Machine-learning estimates, not calculations

At the ML-predicted HSE06 level, the Mg_C-Sb_C pair in diamond (C) (remark: shallow levels aren't counted) shows a ε(+1/0) above the valence band maximum of 3.18 eV.
At the ML-predicted HSE06 level, a complex of one P atom in place of a host Si atom and a vacant Si site at nearest-neighbour separation in 4H-SiC [P63mc] shows a defect-pair binding energy for P_Si(+1) + v_Si(-1) → P_Si–v_Si(0) of 0.66 eV.
At the ML-HSE06 level, the Al_Hf-Co_i pair in HfZrO4 [Pc] (an ordered alloy) (remark: shallow levels aren't counted) shows a position of the +1/0 level above the VBM of 3.16 eV.
At the surrogate DFT-HSE06 level, Ga on Be's site next to interstitial vanadium (V, which isn't a vacancy) in wurtzite BeO [P63mc] (remark: shallow levels aren't counted) shows a charge-state transition level (4+/3+) referenced to the VBM of 1.86 eV.
According to ML-HSE06, Br at an O site next to a Nb_Ti substitution in antiferrodistortive SrTiO3 has an equilibrium binding energy at the host's own trapped hole's level of -0.16 eV.
According to ML-HSE06, a single Cl atom replacing N paired with an extra O atom between lattice sites at nearest-neighbour distance in wurtzite GaN (remark: shallow levels aren't counted) has a +2/0 level, VBM-referenced of 1.41 eV.
At the surrogate HSE06 level, one Be atom in place of a host In atom and the Ti-on-In substitution on neighbouring sites in bixbyite In2O3 shows an energy released by the reaction Be_In(-1) + Ti_In(+1) → Be_In–Ti_In(0) of 0.48 eV.
At the ML-HSE06 level, Fe on the Al sublattice in the first coordination shell of Sn substituting for Al in wurtzite AlN [P63mc] shows a charge-neutral pair binding energy of 1.95 eV.
At the ML-HSE06 level, a complex of the As_O substitutional defect and S on the O sublattice at nearest-neighbour separation in β-Ga2O3 shows a binding energy (positive if they attract) (As_O(+1) + S_O(0) → As_O–S_O(+1)) of 0.82 eV.
According to estimated HSE06, a nearest-neighbor pair of a Br_N substitution and an Al atom occupying a B site in cubic BN has a binding energy (Fermi level at the valence band's top) of -0.16 eV.
At the ML-HSE06 level, Sr on the W sublattice adjacent to the As-on-Se substitution in 2H-WSe2 [P63/mmc] shows an energy gain upon As_Se(0) + Sr_W(+1) → As_Se–Sr_W(+1) of 0.8 eV.
According to ML-predicted HSE06, a zirconium atom occupying a hafnium site beside bromine replacing an oxygen atom in monoclinic HfO2 [P21/c] has a binding energy, neutral complex from neutral partners of 0.32 eV.
According to ML-estimated r2SCAN, Te(O) diffusing via V(O) in charge state +2 in hexagonal La2O3 has an activation energy for migration of 2.27 eV.
At the surrogate HSE06 level, Ba substituting for Ge directly beside a single Mn interstitial in germanium shows a binding energy (attraction positive) for Ba_Ge(-1) + Mn_i(+1) → Ba_Ge–Mn_i(0) of 1.34 eV.
According to ML-predicted HSE06, a single Zn vacancy with Cd substituting for In as its nearest neighbour in InGaZnO4 [P2/m] (an ordered alloy) has a charge-neutral pair binding energy of 1.21 eV.
According to surrogate HSE06, the Hf_Zn-Si_S pair in zinc-blende ZnS [F-43m] has a binding energy evaluated at the conduction band's bottom of 0.77 eV.
According to surrogate HSE06, a nearest-neighbor pair of a Li_i interstitial and Zn on the B site in cubic BAs [F-43m] has a binding energy (positive if they attract) (Fermi level at mid-gap) of 0.8 eV.
According to ML-estimated HSE06, palladium in place of one silicon atom paired with an extra, interstitial sodium atom in c-Si (remark: shallow levels aren't counted) has a 0/-1 transition level relative to the CBM (downward) of 0.2 eV.
According to estimated HSE06, the Fe_Al substitutional defect in the first coordination shell of one Cu atom in place of a host Al atom in α-Al2O3 has a binding energy (positive if they attract) (Cu_Al(0) + Fe_Al(+1) → Cu_Al–Fe_Al(+1)) of 0.55 eV.
At the estimated HSE06 level, the S_O-Co_i complex in wurtzite ZnO (remark: shallow levels aren't counted) shows a transition level above valence band (+3/+2) of 0.31 eV.
According to ML-predicted HSE06, the first-neighbour pair formed by an extra Fe atom between lattice sites and one Na atom in an interstitial position in monoclinic ZrO2 [P21/c] (remark: shallow levels aren't counted) has a thermodynamic charge transition level (+3/+2) from the valence band of 2.15 eV.
According to ML-estimated HSE06, a chlorine atom occupying a sulfur site paired with a lithium atom occupying a molybdenum site in 2H-MoS2 [P63/mmc] (remark: shallow levels aren't counted) has an energy of the 0/-1 transition below the conduction band bottom of 1.11 eV.
According to estimated HSE06, a Se_As substitution paired with a Fe atom at an interstitial site in zinc-blende GaAs [F-43m] has a binding energy (positive if they attract) (Se_As(+1) + Fe_i(0) → Se_As–Fe_i(+1)) of 0.05 eV.
At the estimated HSE06 level, a single Ga atom replacing Sb and Hf occupying one Ga site side by side in zinc-blende GaSb shows a binding energy in the neutral charge state of 1.25 eV.
According to ML-r2SCAN, La atom at an interstitial site carrying total charge +1 in SiGe (ordered zinc-blende) has a migration barrier of 1.69 eV.
According to ML-r2SCAN, interstitial Pd carrying total charge 0 in GeO2 (rutile) has a migration barrier of 0.37 eV.
At the ML-HSE06 level, the nearest-neighbour configuration of F at an interstitial site and Ga substituting for In in zinc-blende InP [F-43m] (remark: shallow levels aren't counted) shows a +1/-1 level, VBM-referenced of 0.39 eV.
According to surrogate HSE06, the 1NN complex of Te at a site normally held by O with one Si atom in place of a host Hf atom in hafnon, HfSiO4 has a binding energy of the complex formed via Si_Hf(0) + Te_O(0) → Si_Hf–Te_O(0) of 2.05 eV.
According to ML-predicted HSE06, the Al_Mg-Co_i complex in rock-salt MgO has a binding energy (attraction positive) for Al_Mg(+1) + Co_i(+1) → Al_Mg–Co_i(+2) of -0.26 eV.
At the ML-HSE06 level, a zinc atom occupying a silicon site beside zinc on the silicon site in quartz (SiO2) [P3221] shows a charge-conserving binding energy for Zn_Si(0) + Zn_Si(+1) → Zn_Si–Zn_Si(+1) of 1.89 eV.
According to ML-predicted HSE06, Cd at a site normally held by Si next to Ti substituting for Si in beta-Si3N4 (remark: shallow levels aren't counted) has a location of ε(-1/-2) above the valence band edge of 1.62 eV.